crystal & space group & theory & predicted bandgap [eV] \\
\hline
triclinic C$_5$H$_{11}$F$_4$N$_2$P & P$\bar{1}$ & ML-HSE & 5.9 \\
cubic O3 Rb1 Sb1 & Pm$\bar{3}$m & an ML model of an optimally tuned hybrid with spin-orbit coupling & 2.2 \\
triclinic Al2 Mg1 P5 Si2 & P1 & ML-GW (G0W0@r2SCAN) & 1.8 \\
Li4CeUF12 & I4/m & ML-HSE & 3.1 \\
orthorhombic As1 Li2 Rb1 & Pmmn & ML-HSE & 1.3 \\
triclinic Ag1 H2 O12 P3 Sr3 & P1 & ML-HSE & 4.8 \\
C15H11NO4 & P-1 & an ML model of an optimally tuned hybrid with spin-orbit coupling & 4.1 \\
cubic Cr1 Fe6 Zn1 & Pm$\bar{3}$ & ML-HSE & 0.0 \\